# Learned estimates of DFT results for materials that may not exist (not first-principles results)

When rhombohedral magnesium chromium nitride MgCrN₂ in R3̄m, no. 166 is calculated with ML-DFT-HSE06, the predicted bandgap energy is 0.0 eV.

We ran ML-DFT-HSE06 on Pt2AlAu in R3m and found that its predicted bandgap energy is 0.0 eV.

We ran ML-G0W0 with spin-orbit coupling on tetragonal actinium magnesium oxide Ac₂MgO₄ in I4/mmm, no. 139 and found that its predicted bandgap energy is 4.7 eV.

We ran ML-DFT-HSE06 on rhombohedral niobium vanadium selenide Nb₃VSe₈ in R3̄m, no. 166 and found that its predicted bandgap energy is 0.0 eV.

When GdAlH6 in C2 is calculated with ML-DFT-HSE06, the predicted bandgap energy is 2.8 eV.

When triclinic KH₁₀C₉N₄O₄F₄ in P1̄, no. 2 is calculated with ML-DFT-HSE06, the predicted bandgap energy is 4.1 eV.

When monoclinic NaScHf₂Se₂S₄ in C2/m, no. 12 is calculated with ML-DFT-HSE06, the predicted bandgap energy is 2.0 eV.

When monoclinic NaU₂CuAg₄Br₁₂ in P2₁, no. 4 is calculated with ML-DFT-HSE06, the predicted bandgap energy is 2.3 eV.

We ran ML-DFT-HSE06 on Ca3C3Se in P1 and found that its predicted bandgap energy is 1.6 eV.

When triclinic BaCo₂(P₂O₇)₂ in P1̄, no. 2 is calculated with ML-DFT-HSE06, the predicted bandgap energy is 2.9 eV.

When orthorhombic titanium rhenium iridium germanide TiReIrGe₆ in Ama2, no. 40 is calculated with ML-DFT-HSE06, the predicted bandgap energy is 0.0 eV.

When monoclinic BaAgAsS₃ in C2/m, no. 12 is calculated with ML-HSE06+D3, the predicted bandgap energy is 2.0 eV.

When trigonal cerium zirconium telluride CeZr₂Te₆ in P3̄m1, no. 164 is calculated with ML-G0W0 with spin-orbit coupling, the predicted bandgap energy is 0.6 eV.

When tetragonal ordered Mg₀.₈Hg₀.₂S in I4/m, no. 87 is calculated with ML-HSE06+D3, the predicted bandgap energy is 1.5 eV.

We ran ML-PBE0 on Zn6SbS4(PS4)3 in C2/c and found that its predicted bandgap energy is 3.1 eV.

We ran ML-DFT-HSE06 on trigonal Sr₂LaSn₂AuF₁₄ in P3̄, no. 147 and found that its predicted bandgap energy is 3.5 eV.

When FrK4F5 in C2/m is calculated with ML-G0W0 with spin-orbit coupling, the predicted bandgap energy is 9.7 eV.

When tetragonal Te₄TiSe₄ in I4̄2m, no. 121 is calculated with ML-DFT-HSE06, the predicted bandgap energy is 0.8 eV.

We ran ML-DFT-HSE06 on triclinic Sr₄MgSi₂N₆ in P1̄, no. 2 and found that its predicted bandgap energy is 3.1 eV.

We ran ML-DFT-HSE06 on ScIn31O48 in R3 and found that its predicted bandgap energy is 2.8 eV.

When tetragonal barium cobalt ruthenium oxide BaCo₂RuO₅ in P4mm, no. 99 is calculated with ML-DFT-HSE06, the predicted bandgap energy is 1.5 eV.

When monoclinic potassium yttrium neptunium sulfide K₃Y₂NpS₆ in C2/m, no. 12 is calculated with ML-DFT-HSE06, the predicted bandgap energy is 2.0 eV.

When NaPdSb2 in C2221 is calculated with ML-DFT-HSE06, the predicted bandgap energy is 0.0 eV.

When tetragonal copper mercury aluminum sulfide CuHg₂AlS₄ in I4̄, no. 82 is calculated with ML-DFT-HSE06, the predicted bandgap energy is 1.3 eV.